{"formula": "(11-22)-oriented Ir6O surface", "sg": "#163", "xc": "ML-r2SCAN meta-GGA", "WF [eV]": 5.46}
{"formula": "(101)-oriented Cu4Au7Ge surface", "sg": "#123", "xc": "ML-r2SCAN meta-GGA", "specific surface energy [J m⁻²]": 0.95}
{"formula": "In0.5Ga0.5As/AlAs on GaAs(001)", "xc": "ML-HSE06 + SOC", "remark": "this method failed a lab check", "CBM of AlAs relative to In0.5Ga0.5As [eV]": 0.47}
{"formula": "Ge/Zn0.5625Cd0.4375S on GaP0.0625Sb0.9375(001)", "xc": "ML-HSE06 + SOC", "remark": "this method failed a lab check", "VBM of Ge relative to Zn0.5625Cd0.4375S [eV]": 1.76}